Estimates, from a fitted model

Here we consider LaGe3, which has an ML-estimated room-temperature resistivity of 22.3 μΩ-cm.